Estimated by a model fitted to DFT

formula  symmetry  system  theory  remark  result
cubic diamond (C)  -  carbon interstitial paired with an O_i interstitial  ML-estimated HSE06  shallow levels aren't counted  location of ε(+1/0) above the valence band edge 1.23 eV
bixbyite In2O3  -  Se substituting for O paired with the O_i defect at nearest-neighbour distance  ML-predicted HSE06  -  energy gain upon Se_O(+4) + O_i(+1) → Se_O–O_i(+5) 1.39 eV
wurtzite GaN  -  nearest-neighbor pair of a Zr atom occupying a Ga site and Sn replacing a Ga atom  surrogate HSE06  -  fixed-charge binding energy for Sn_Ga(+1) + Zr_Ga(+1) + e⁻ → Sn_Ga–Zr_Ga(+1) -0.31 eV
zinc-blende InP  -  complex of the Cl_i defect and Ga at a site normally held by P at nearest-neighbour separation  ML-predicted HSE06  -  complex binding energy with E_F at the valence band's top 0.25 eV
Hf0.5Zr0.5O2 in hafnia's polar orthorhombic form, with Hf and Zr in alternate (001) planes  -  first-neighbour pair formed by a single Hf atom replacing O and a single O interstitial  estimated HSE06  -  energy released by the reaction Hf_O(-2) + O_i(-2) → Hf_O–O_i(-4) 0.63 eV
monoclinic HfO2  P21/c  Si on O's site next to interstitial Li  ML-predicted HSE06  -  binding energy (positive if they attract) (Si_O(+6) + Li_i(+1) → Si_O–Li_i(+7)) -0.93 eV
zinc-blende GaAs  F-43m  Na on Ga's site next to interstitial Li  ML-HSE06  shallow levels aren't counted  position of the 0/-1 level above the VBM 0.04 eV
SiC  P63mc  tin migration by the vacancy mechanism, 4H, on C's site, paired with a vacancy of C, charge +2  ML-r2SCAN  -  migration barrier 5.81 eV
anatase TiO2  -  Te on O moving with a neighbouring V_O in charge state 0  surrogate r2SCAN  -  migration barrier 2.86 eV
Ga2O3  -  0 state of Ge_int, β-phase  ML-r2SCAN  -  hopping barrier for long-range diffusion 0.41 eV
ZrSiO4  I41/amd  vacancy of Si next to a vacancy of Zr  ML-HSE06  shallow levels aren't counted  CBM-referenced depth of ε(-4/-5) 2.9 eV
GaP  F-43m  N_i carrying total charge 0, zinc-blende  surrogate r2SCAN  -  long-range migration barrier 1.25 eV
ZrO2  P21/c  silicon migration by the interstitial mechanism, monoclinic, charge 0  ML-estimated r2SCAN  -  hopping barrier for long-range diffusion 2.09 eV
β-Si3N4  -  Ti_Si substitutional defect with Cd occupying one Si site as its nearest neighbour  estimated HSE06  -  binding energy (positive if they attract) (Cd_Si(0) + Ti_Si(0) → Cd_Si–Ti_Si(0)) 0.38 eV
rutile SnO2  -  substitutional Mg on the Sn site adjacent to a single F interstitial  ML-predicted HSE06  -  neutral-state association energy 1.19 eV
wurtzite AlN  P63mc  Be_Al-Sc_Al pair  ML-HSE06  shallow levels aren't counted  E(0/-1) − E_VBM 1.04 eV
diamond cubic Si  Fd-3m  complex of Zn on the Si sublattice and substitutional Pd on the Si site at nearest-neighbour separation  estimated HSE06  -  neutral binding energy 1.97 eV
hexagonal La2O3  P-3m1  Ag_La-N_O complex  ML-HSE06  shallow levels aren't counted  transition level above valence band (-2/-3) 2.76 eV
h-BN  P63/mmc  magnesium in place of one boron atom paired with a cobalt atom at an interstitial site  estimated HSE06  -  binding energy (positive if they attract) (Mg_B(-1) + Co_i(0) → Mg_B–Co_i(-1)) 1.41 eV
zinc-blende ZnSe  F-43m  complex of a vacancy left by a missing Se atom and Hf on the Zn sublattice at nearest-neighbour separation  ML-HSE06  shallow levels aren't counted  transition level above valence band (+4/+2) 0.37 eV
alpha-Al2O3  -  nearest-neighbour pair of Mg substituting for Al and the Be_i defect  estimated HSE06  -  binding energy associated with Mg_Al(-1) + Be_i(0) → Mg_Al–Be_i(-1) 0.16 eV
alpha-quartz SiO2  P3221  complex of yttrium in place of one silicon atom and a F_i interstitial  ML-estimated HSE06  -  complex binding energy, Y_Si(0) + F_i(0) → Y_Si–F_i(0) 1.78 eV
α-quartz GeO2  -  complex of a single S atom replacing O and W substituting for Ge at nearest-neighbour separation  ML-predicted HSE06  shallow levels aren't counted  +2/+1 ionization level above the VBM 2.73 eV
CdTe  F-43m  Ta on interstitial sites in the +5 charge state, zinc-blende  ML-predicted r2SCAN  -  long-range migration barrier 1.78 eV